Rough figures, taken from calculations and perturbed at random.

With approximate r2SCAN (Ansatz, on a learned potential's structure, mesh ang: 32), the segregation energy per defect for the Ru (10-12) GB containing a vacancy at its loose site is about -0.5 eV.
Next is a Σ17(530) molybdenum grain boundary with oxygen segregated to interstitial site 3, where approximate r2SCAN meta-GGA puts the segregation energy per defect at -2.40 eV.
Entry for a Σ3(111) grain boundary in copper with oxygen segregated to interstitial site 3, in a 3-fold cell: approximate r2SCAN meta-GGA segregation energy per defect = about -0.02 eV.
Evaluating the segregation energy per defect for a Σ19(116) grain boundary in Mo with S for its roomy atom with approximate r2SCAN meta-GGA gives about -1.98 eV.
In approximate r2SCAN (Ansatz, on a learned potential's structure, mesh ang: 32), the segregation energy per defect associated with a (10-15) grain boundary in Ru with C in hole 1 and C in hole 2 and S for its roomy atom is about -1.2 eV.
As for a Σ3(112) grain boundary in W with H in hole 1 and Si for its roomy atom, in a 3-fold cell, the segregation energy per defect with approximate r2SCAN (Ansatz, on a learned potential's structure, mesh ang: 24, spin orbit: True) comes out at -0.35 eV.
For the segregation energy per defect for the second variant of the (20-23) grain boundary in ruthenium with sulfur occupying interstice 1, the approximate r2SCAN meta-GGA value is about -2.14 eV.
The segregation energy per defect for the second variant of the Mo Σ17(530) GB with one vacancy at the open site and one at the tight site, according to approximate r2SCAN (Ansatz, on a learned potential's structure, mesh ang: 32), is -3.29 eV.
